Task: estimate the ML-r2SCAN meta-GGA result for MgAl2Si2O8 in P-1.
Answer: high-frequency dielectric constant 2.4

Q: What does ML-HSE06 hybrid DFT give for TlLu(CO3)2 in #15?
A: The high-frequency dielectric constant is 3.1.

Q: What does ML-r2SCAN meta-GGA give for NaAsSe2 in #2?
A: The electronic contribution to the dielectric constant from r2SCAN is 6.8.

Task: estimate the ML-r2SCAN meta-GGA result for Na2BaNb2O7 in Imm2.
Answer: electronic contribution to the dielectric constant from r2SCAN 4.4

Task: estimate the ML-r2SCAN meta-GGA result for KBiSe2S6 in Cmm2.
Answer: high-frequency dielectric constant 6.3

Task: estimate the ML-PBE0 result for Cs2KRbC4O8 in #19.
Answer: high-frequency dielectric constant 2.2

Task: estimate the ML-r2SCAN meta-GGA result for GdIn3O6 in #5.
Answer: electronic contribution to the dielectric constant from r2SCAN 4.3

Task: estimate the ML-HSEsol result for LiThAgSb2 in #164.
Answer: high-frequency dielectric constant 16

Task: estimate the ML-HSE06 hybrid DFT result for PrBiO3 in R3c.
Answer: high-frequency dielectric constant 4.6

Task: estimate the ML-HSE06 hybrid DFT result for Y2SeF4 in #166.
Answer: high-frequency dielectric constant 3.8

Task: estimate the ML-r2SCAN meta-GGA result for Sr2Zr7O16 in #148.
Answer: high-frequency dielectric constant 4.5

Task: estimate the ML-PBE0 result for BiAl(ScO3)2 in #46.
Answer: high-frequency dielectric constant 4.3

Q: What does ML-HSE06 hybrid DFT give for BaAg2ZnF6 in P21/c?
A: The high-frequency dielectric constant is 2.6.

Q: What does ML-r2SCAN meta-GGA give for Sr7SiN6 in #60?
A: The high-frequency dielectric constant is 5.6.

Q: What does ML-HSE06 hybrid DFT give for K6Si3Ag6Mo2S16 in #8?
A: The high-frequency dielectric constant is 4.6.

Task: estimate the ML-HSE06 hybrid DFT result for V6NiIrO19 in #12.
Answer: high-frequency dielectric constant 6.3